Q: What does ML-r2SCAN with HSE06 band edges give for NbRh deposited on Si(110) (remark: this method failed a lab check)?
A: The E$_F$ − E$_v$ at the interface is 0.6 eV.